Crystal, Space group, Functional, Plasma frequency [eV]
Cr3Pd4Ga, P-6m2, ML-r2SCAN, 2.71